Calculated results with some random noise added

According to approximate HSE06 hybrid DFT, antisite B on the N sublattice in h-BN has an acceptor ionization energy (-1/0) of 3.14 eV. At the approximate HSE06 hybrid DFT level, a vacancy of Ge next to interstitial F in zinc-blende SiGe (F-43m) (an ordered alloy) (remark: v_Ge–F_i can rearrange into a lower defect) shows a charge-state transition level (-2/-1) referenced to the VBM of 0.91 eV. According to approximate HSE06 hybrid DFT, interstitial N adjacent to a Fe dopant on a Ga site in GaN (gallium nitride) has an acceptor ionization energy (-1/0) of 2.14 eV. At the approximate HSE06 hybrid DFT level, C in an interstitial position adjacent to substitutional Sn in Si shows an acceptor ionization energy (-1/0) of 1.13 eV. According to approximate HSE06 hybrid DFT, Li in an interstitial position adjacent to a Mg dopant on a Si site in alpha-quartz SiO2 (remark: the host may rearrange around Mg_Si–Li_i(+2)) has a charge-state transition level (+1/+2) referenced to the VBM of 0.78 eV. At the approximate HSE06 hybrid DFT level, an oxygen divacancy in α-quartz GeO2 (remark: at or just beyond a band edge in HSE06) shows a charge-state transition level (-2/-1) referenced to the VBM of 5.55 eV. According to approximate HSE06 hybrid DFT, a Sr dopant on a La site adjacent to a Ca dopant on a La site in rhombohedral LaAlO3 has a charge-state transition level (-2/-1) referenced to the VBM of 0.83 eV. According to approximate HSE06 hybrid DFT, interstitial N adjacent to an O dopant on a N site in AlN (aluminum nitride) (remark: the host may rearrange around O_N–N_i(+1)) has a charge-state transition level (0/+1) referenced to the VBM of 2.17 eV. According to approximate HSE06 hybrid DFT, a Ti dopant on a Zr site adjacent to a C dopant on an O site in monoclinic ZrO2 (P21/c) (remark: some electrons of C_O–Ti_Zr(-3) may be the host's own) has a charge-state transition level (-3/-2) referenced to the VBM of 4.22 eV. According to approximate HSE06 hybrid DFT, a Cl dopant on a C site adjacent to an Al dopant on a Si site in 4H-SiC (P63mc) has a charge-state transition level (-2/-1) referenced to the VBM of 3.4 eV. At the approximate HSE06 hybrid DFT level, C on O's site next to Ti on Hf's site in HfZrO4 (Pc) (an ordered alloy) shows a charge-state transition level (-2/+2) referenced to the VBM of 3.42 eV. According to approximate HSE06 hybrid DFT, an O vacancy defect adjacent to a Ca dopant on an Al site in sapphire (Al2O3) has an acceptor ionization energy (-1/0) of 5.15 eV. According to approximate HSE06 hybrid DFT, a Si dopant on a Hf site adjacent to a C dopant on an O site in polar orthorhombic HfO2 (Pca21) has a charge-state transition level (+1/+2) referenced to the VBM of 3.08 eV. At the approximate HSE06 hybrid DFT level, a Mo vacancy defect adjacent to a F dopant on a S site in molybdenite (MoS2) (P63/mmc) (remark: F_S–v_Mo(-3) may not be converged; at or just beyond a band edge in HSE06) shows a charge-state transition level (-3/-2) referenced to the VBM of 1.26 eV. According to approximate HSE06 hybrid DFT, a Ti dopant on a Si site in β-Si3N4 has an acceptor ionization energy (-1/0) of 3.42 eV. At the approximate HSE06 hybrid DFT level, a Ti dopant on a Hf site adjacent to antisite Si on the Hf sublattice in HfSiO4 (I41/amd) shows a charge-state transition level (-3/-2) referenced to the VBM of 5.16 eV. At the approximate HSE06 hybrid DFT level, a B vacancy defect adjacent to antisite As on the B sublattice in c-BAs shows a charge-state transition level (0/+1) referenced to the VBM of 0.48 eV.